Estimates for ideal, clean interfaces

[ML-estimated r²SCAN+rVV10] Cu2CdSnS4 (001) grown on AgScO2 (0001): interface separation energy = 1.37 J m-2